Formula & Symmetry & Theory & Enthalpy of formation [eV atom⁻¹] \\
\hline
Ca2MgHg3O6 & P63/mcm & ML-r²SCAN & -1.80 \\
Zr3TiSb2 & Immm & ML-r²SCAN+rVV10 & -0.74 \\